1. junction between β-Al0.5In0.5GaO3 and β-(Al0.625Ga0.375)2O3, pseudomorphic on β-In0.25Ga1.75O3(010): an ML model of a dielectric-dependent hybrid with spin–orbit coupling (remark: this method failed a lab check) hole barrier from the first layer into the second 0.24 eV
2. junction between β-Al0.75In0.5Ga0.75O3 and β-(Al0.625Ga0.375)2O3, pseudomorphic on β-In0.25Ga1.75O3(−201): an ML model of a dielectric-dependent hybrid with spin–orbit coupling (remark: this method failed a lab check) hole barrier from the first layer into the second 0.45 eV
3. Y0.5Bi0.5GaO3/Ca0.5Pb0.5Zr0.5Hf0.5O3 on PbTiO3(001): an ML model of a dielectric-dependent hybrid with spin–orbit coupling (remark: this method failed a lab check) hole barrier from the first layer into the second -0.18 eV
4. junction between β-(In0.125Ga0.875)2O3 and β-Al0.5In0.5GaO3, pseudomorphic on β-AlGaO3(−201): an ML model of a dielectric-dependent hybrid with spin–orbit coupling (remark: this method failed a lab check) hole barrier from the first layer into the second -0.28 eV
5. junction between SrZrO3 and LaAl0.25Sc0.75O3, pseudomorphic on NdScO3(001): an ML model of a dielectric-dependent hybrid with spin–orbit coupling (remark: this method failed a lab check) hole barrier from the first layer into the second -0.57 eV
6. junction between β-Al0.75In0.5Ga0.75O3 and β-(Al0.25Ga0.75)2O3, pseudomorphic on β-Al0.5Ga1.5O3(−201): an ML model of a dielectric-dependent hybrid with spin–orbit coupling (remark: this method failed a lab check) hole barrier from the first layer into the second 0.38 eV
7. junction between β-AlIn0.25Ga0.75O3 and β-AlIn0.5Ga0.5O3, pseudomorphic on β-Al0.25Ga1.75O3(001): an ML model of a dielectric-dependent hybrid with spin–orbit coupling (remark: this method failed a lab check) hole barrier from the first layer into the second -0.21 eV
8. β-Al0.75In0.5Ga0.75O3/β-AlIn0.5Ga0.5O3 on β-In0.25Ga1.75O3(010): an ML model of a dielectric-dependent hybrid with spin–orbit coupling (remark: this method failed a lab check) hole barrier from the first layer into the second 0.09 eV
9. junction between SrSnO3 and NaSbO3, pseudomorphic on PbTiO3(001): an ML model of a dielectric-dependent hybrid with spin–orbit coupling (remark: this method failed a lab check) hole barrier from the first layer into the second 0.05 eV
10. junction between LaScO3 and YInO3, pseudomorphic on K0.5Ag0.5NbO3(001): an ML model of a dielectric-dependent hybrid with spin–orbit coupling (remark: this method failed a lab check) hole barrier from the first layer into the second -0.12 eV
11. junction between PbSnO3 and La0.5Y0.5AlO3, pseudomorphic on La0.5Y0.5ScO3(001): an ML model of a dielectric-dependent hybrid with spin–orbit coupling (remark: this method failed a lab check) hole barrier from the first layer into the second 0.61 eV
12. junction between β-AlGaO3 and β-Al0.25In0.25Ga1.5O3, pseudomorphic on β-Al1.25Ga0.75O3(010): an ML model of a dielectric-dependent hybrid with spin–orbit coupling (remark: this method failed a lab check) hole barrier from the first layer into the second -0.08 eV
13. junction between La0.5Bi0.5ScO3 and KTa0.25Sb0.75O3, pseudomorphic on Na0.5Ag0.5NbO3(001): an ML model of a dielectric-dependent hybrid with spin–orbit coupling (remark: this method failed a lab check) hole barrier from the first layer into the second 1.70 eV
14. junction between CaTiO3 and PbTi0.75Ge0.25O3, pseudomorphic on NaTaSe3(001): an ML model of a dielectric-dependent hybrid with spin–orbit coupling (remark: this method failed a lab check) hole barrier from the first layer into the second -1.13 eV
15. PbHfO3/SrZrO3 on LaInO3(001): an ML model of a dielectric-dependent hybrid with spin–orbit coupling (remark: this method failed a lab check) hole barrier from the first layer into the second 1.22 eV
16. junction between LaAl0.75Sc0.25O3 and K0.5Na0.5TaO3, pseudomorphic on Na0.5Ag0.5Ta0.5Nb0.5O3(001): an ML model of a dielectric-dependent hybrid with spin–orbit coupling (remark: this method failed a lab check) hole barrier from the first layer into the second 0.21 eV
17. junction between β-(Al0.25Ga0.75)2O3 and β-(Al0.625Ga0.375)2O3, pseudomorphic on β-Al0.5Ga1.5O3(−201): an ML model of a dielectric-dependent hybrid with spin–orbit coupling (remark: this method failed a lab check) hole barrier from the first layer into the second 0.26 eV
18. β-Al1.5In0.5O3/β-Al0.75In0.5Ga0.75O3 on β-Ga2O3(010): an ML model of a dielectric-dependent hybrid with spin–orbit coupling (remark: this method failed a lab check) hole barrier from the first layer into the second -0.27 eV
19. junction between β-(In0.125Ga0.875)2O3 and β-AlGaO3, pseudomorphic on β-Al1.25Ga0.75O3(010): an ML model of a dielectric-dependent hybrid with spin–orbit coupling (remark: this method failed a lab check) hole barrier from the first layer into the second 0.04 eV
20. junction between KNbO3 and BaHf0.5Sn0.5O3, pseudomorphic on Ba0.5Pb0.5Hf0.5Ti0.5O3(001): an ML model of a dielectric-dependent hybrid with spin–orbit coupling (remark: this method failed a lab check) hole barrier from the first layer into the second 0.67 eV
21. β-Al0.75In0.25GaO3/β-Al0.25In0.5Ga1.25O3 on β-Al0.25In0.25Ga1.5O3(010): an ML model of a dielectric-dependent hybrid with spin–orbit coupling (remark: this method failed a lab check) hole barrier from the first layer into the second -0.11 eV
22. junction between LaScO3 and Ca0.5Pb0.5HfO3, pseudomorphic on Ca0.5Pb0.5Hf0.25Sn0.75O3(001): an ML model of a dielectric-dependent hybrid with spin–orbit coupling (remark: this method failed a lab check) hole barrier from the first layer into the second -1.06 eV
23. junction between Y0.5Bi0.5ScO3 and NaSbO3, pseudomorphic on La0.5Y0.5Ga0.25Sc0.75O3(001): an ML model of a dielectric-dependent hybrid with spin–orbit coupling (remark: this method failed a lab check) hole barrier from the first layer into the second 1.61 eV
24. junction between β-(In0.125Ga0.875)2O3 and β-AlGaO3, pseudomorphic on β-AlGaO3(010): an ML model of a dielectric-dependent hybrid with spin–orbit coupling (remark: this method failed a lab check) hole barrier from the first layer into the second 0.03 eV
25. junction between β-(Al0.375Ga0.625)2O3 and β-Al0.5In0.25Ga1.25O3, pseudomorphic on β-Al0.5Ga1.5O3(−201): an ML model of a dielectric-dependent hybrid with spin–orbit coupling (remark: this method failed a lab check) hole barrier from the first layer into the second -0.30 eV
26. junction between β-(Al0.375Ga0.625)2O3 and β-Al0.5In0.25Ga1.25O3, pseudomorphic on β-In0.25Ga1.75O3(−201): an ML model of a dielectric-dependent hybrid with spin–orbit coupling (remark: this method failed a lab check) hole barrier from the first layer into the second -0.18 eV
27. junction between β-Al0.5In0.25Ga1.25O3 and β-(Al0.75Ga0.25)2O3, pseudomorphic on β-Ga2O3(001): an ML model of a dielectric-dependent hybrid with spin–orbit coupling (remark: this method failed a lab check) hole barrier from the first layer into the second 0.34 eV
28. junction between β-(In0.25Ga0.75)2O3 and β-(Al0.125Ga0.875)2O3, pseudomorphic on β-Al0.5In0.5GaO3(010): an ML model of a dielectric-dependent hybrid with spin–orbit coupling (remark: this method failed a lab check) hole barrier from the first layer into the second -0.05 eV
29. β-Al0.75In0.5Ga0.75O3/β-Al0.5Ga1.5O3 on β-Al0.25In0.25Ga1.5O3(010): an ML model of a dielectric-dependent hybrid with spin–orbit coupling (remark: this method failed a lab check) hole barrier from the first layer into the second -0.05 eV
30. junction between β-Ga2O3 and β-AlIn0.25Ga0.75O3, pseudomorphic on β-Al0.75Ga1.25O3(001): an ML model of a dielectric-dependent hybrid with spin–orbit coupling (remark: this method failed a lab check) hole barrier from the first layer into the second 0.10 eV
31. junction between SrSn0.5Ti0.5O3 and KNbO3, pseudomorphic on CaHfO3(001): an ML model of a dielectric-dependent hybrid with spin–orbit coupling (remark: this method failed a lab check) hole barrier from the first layer into the second -0.40 eV
32. junction between BaTiO3 and LaSc0.5In0.5O3, pseudomorphic on CaHfO3(001): an ML model of a dielectric-dependent hybrid with spin–orbit coupling (remark: this method failed a lab check) hole barrier from the first layer into the second 0.30 eV